Throughout this document, values are a machine-learned model's estimates of what the named functional would produce, not calculations or measurements. Some random noise has been added.

Within estimated HSE06, the defect-defect binding energy for a single P atom replacing Mo directly beside the Mo monovacancy in monolayer MoS2 (remark: all defects neutral) comes to 2.0 eV.
The predicted binding energy (cost of moving the two defects far apart, all species neutral) for Sb at a site normally held by Al and Si substituting for Al in adjacent positions in the Al2O3 (C2/m) lattice, using estimated HSE06, is 1.2 eV.
Entry for the Cl_i defect as a nearest neighbour of an interstitial B atom in InGaAs2 (P-4m2): estimated HSE06 defect binding energy (pair and separate parts all uncharged, positive means bound) = about 1.16 eV.
In the estimated HSE06 description of substitutional Ge on the Cd site with an interstitial Cr atom as its nearest neighbour in CdTe (F-43m), the pairing energy (isolated neutral defects minus neutral pair, positive if bound) is 1.85 eV.
Modelling ZnSe (F-43m) containing one Cr atom in an interstitial position and an interstitial Ta atom as nearest neighbours with estimated HSE06, one finds that the pairing energy (isolated neutral defects minus neutral pair, positive if bound) is about 2.2 eV.
With the estimated HSE06 functional, the neutral complex binding energy for one Se atom in place of a host O atom adjacent to Sc at an interstitial site in Si2N2O (Cmc21) works out to 0.41 eV.
